Learned estimates of DFT results.

When a H-site vacancy in C6H13O3P in P2_1/m, #11 is calculated with ML-r²SCAN with HSE06 band edges (remark: further charges may be stable), the (0/-) thermodynamic transition level above the valence band edge is 5.1 eV.
We ran ML-hybrid DFT (HSE06) on C incorporated on the P sublattice in Ca1 P2 Sr1 Zn1 in Cmc2_1, #36 (remark: further charges may be stable) and found that its (0/-) thermodynamic transition level above the valence band edge is 0.2 eV.
When Sn incorporated on the Sb sublattice in Na3 O3 Sb1 in I-43m, #217 is calculated with ML-hybrid DFT (HSE06) (remark: further charges may be stable), the (0/-) thermodynamic transition level above the valence band edge is 1.9 eV.
When O incorporated on the Bi sublattice in Bi1 Ga1 In2 S6 in P2_1/m, #11 is calculated with ML-r²SCAN+rVV10 with HSE06 band edges (remark: further charges may be stable), the (0/-) thermodynamic transition level above the valence band edge is 1.0 eV.
When a P-on-Ho antisite defect in Ho1 Mn1 P1 S1 in P2_1/c, #14 is calculated with ML-r²SCAN+rVV10 with HSE06 band edges (remark: further charges may be stable; 4f levels left out), the (0/-) thermodynamic transition level above the valence band edge is 1.1 eV.
We ran ML-r²SCAN with HSE06 band edges on Nb incorporated on the Hf sublattice in B2 Ge1 Hf1 O6 in R-3, #148 (remark: further charges may be stable) and found that its (0/-) thermodynamic transition level above the valence band edge is 3.2 eV.
We ran ML-DD-RSH-CAM on Si incorporated on the As sublattice in Al1 As7 In6 in R3, #146 (remark: further charges may be stable) and found that its (0/-) thermodynamic transition level above the valence band edge is 0.0 eV.
We ran ML-hybrid DFT (HSE06) on a Mg-site vacancy in Mg1 N2 Zn2 in P-3m1, #164 (remark: further charges may be stable) and found that its (0/-) thermodynamic transition level above the valence band edge is 0.0 eV.